tetragonal Sn₂Zr₃Hf₄C₃ in P4/mbm, neutral missing Zr atom, at the Zr-rich extreme | ML-DFT-r2SCAN | defect formation energy 3.51 eV
YbTi8O6 in C2/m, neutral Ti vacancy, Ti-rich | ML-DFT-r2SCAN | defect formation energy 1.76 eV
Rb2PaTaO6 in P-1, neutral Ta vacancy, Ta-rich | ML-DFT-r2SCAN | defect formation energy 16.00 eV
triclinic LaSi₃As₅ in P1, neutral missing La atom, at the La-rich extreme | ML-r2SCAN+rVV10 | defect formation energy 5.89 eV
tetragonal MoAl₂B₂ in P4/mnc, neutral missing Al atom, at the Al-rich extreme | ML-DFT-r2SCAN | defect formation energy 1.19 eV
NiMgSn in F-43m, neutral Sn vacancy, Sn-rich | ML-DFT-r2SCAN | defect formation energy 2.77 eV
tetragonal NiRhSb₄ in P4/mmm, neutral missing Rh atom, at the Rh-rich extreme | ML-DFT-r2SCAN | defect formation energy 2.16 eV
Th4Ti3AlIn8 in P42/mmc, neutral Th vacancy, Th-rich | ML-DFT-r2SCAN | defect formation energy 2.19 eV